Estimated by a model fitted to DFT

1. boron nitride (0001) (P6_3/mmc) on a sodium phosphide (10-10) (P6_3/mmc) substrate: estimated r2SCAN+rVV10 work of separation per unit area 0.22 J/m²
2. P-43m Cu3NbSe4(100) on I4/mmm K2MgH4(001): estimated r2SCAN+rVV10 work of separation per unit area 0.83 J/m²